Estimates, from a fitted model

fwiw the ML-estimated band gap of RhOF [#62] is 2.22 eV
Using H3Ni2? Its ML-estimated enthalpy of formation is -0.04 eV/atom.
The room-temperature ML-estimated Poisson's ratio ν for Mg2.96Y0.04Sb2 is approximately 0.33.
Here, Ba2TiSeS3 has an ML-estimated bulk modulus K of 45 gigapascals.